ML estimates (not first-principles results).

[ML-r2SCAN] HfSc2NiRh2Al3 (space group Amm2): min. plasma freq. = 2.65 eV
[ML-r2SCAN] CuInF₅ (space group Immm): splitting between the top valence band and the next same-spin band = 0.796 eV
[ML-r²SCAN+rVV10 with HSE06 band edges] ZrGeO₄(112)/GaS(0001): CBO (ZrGeO₄ relative to GaS) = 1.09 eV
[ML-r2SCAN] Ta₆ZrMn₅ (space group Cmmm): resistivity–mean free path product (ρλ) = 14.5 ×10⁻¹⁶ Ω m²
[ML-r2SCAN] Sr₂Mg₆Zn₃NiAg (space group Fmmm): interband ε_2 at 0.75 eV = 59
[ML-r²SCAN+rVV10] Cs₂N₂Se (space group C2/c): estimated direct band gap with SOC = 2.16 eV
[ML-r2SCAN] ScZnPdGe (space group Pm): reflectivity for light of wavelength 450 nm = 49.2 %
[ML-r²SCAN+U shifted to the HSE06 gap] UMoO5 (space group Pcca): energy at which direct absorption first reaches 1 per micrometre = 2.12 eV